# Output of a DFT surrogate for known or invented materials (not first-principles results)

## Sc3Rh2W4 (C2/m)
ML-r2SCAN meta-GGA results
mean imaginary part of the interband dielectric function from 800 to 2500 nm: 46.6

## Cr3Fe15Si2B4 (Amm2)
ML-r2SCAN meta-GGA results
mean imaginary part of the interband dielectric function from 800 to 2500 nm: 47.1

## YRhGa<sub>4</sub>Al (P4/mmm)
ML-r2SCAN meta-GGA results
mean imaginary part of the interband dielectric function from 800 to 2500 nm: 30.1

## SrAuTe (P6<sub>3</sub>/mmc)
ML-r2SCAN meta-GGA results
mean imaginary part of the interband dielectric function from 800 to 2500 nm: 5.1

## Y<sub>4</sub>SiB<sub>2</sub>Sb (P-6m2)
ML-r2SCAN meta-GGA results
mean imaginary part of the interband dielectric function from 800 to 2500 nm: 18.5

## AlPd<sub>2</sub>P<sub>2</sub> (C2/c)
ML-r2SCAN meta-GGA results
mean imaginary part of the interband dielectric function from 800 to 2500 nm: 23.9

## MgCuBiAs (P4/nmm)
ML-r2SCAN+rVV10 results
mean imaginary part of the interband dielectric function from 800 to 2500 nm: 15.3

## BaLa<sub>2</sub>Pd<sub>4</sub>Ga<sub>2</sub> (C2/m)
ML-r2SCAN meta-GGA results
mean imaginary part of the interband dielectric function from 800 to 2500 nm: 36.5

## Sr<sub>2</sub>Au<sub>3</sub>Zn (Fmmm)
ML-r2SCAN meta-GGA results
mean imaginary part of the interband dielectric function from 800 to 2500 nm: 14.3

## HfIrRuGa (F-43m)
ML-r2SCAN meta-GGA results
mean imaginary part of the interband dielectric function from 800 to 2500 nm: 17.6

## ScNi<sub>3</sub>Sm<sub>2</sub> (P6<sub>4</sub>22)
ML-r2SCAN meta-GGA results
mean imaginary part of the interband dielectric function from 800 to 2500 nm: 40.8

## Sr<sub>5</sub>Al<sub>4</sub> (C2/m)
ML-r2SCAN meta-GGA results
mean imaginary part of the interband dielectric function from 800 to 2500 nm: 23.8

## Zr6Zn3Ga5Ni3Au3 (P3m1)
ML-r2SCAN meta-GGA results
mean imaginary part of the interband dielectric function from 800 to 2500 nm: 27.1

## LuIr<sub>3</sub>B<sub>4</sub> (P6<sub>3</sub>/m)
ML-r2SCAN meta-GGA results
mean imaginary part of the interband dielectric function from 800 to 2500 nm: 14.7

## CaYCu<sub>2</sub>Ge<sub>2</sub> (P3m1)
ML-r2SCAN meta-GGA results
mean imaginary part of the interband dielectric function from 800 to 2500 nm: 18.6

## Ca6Ni2Al (Immm)
ML-r2SCAN meta-GGA results
mean imaginary part of the interband dielectric function from 800 to 2500 nm: 33.9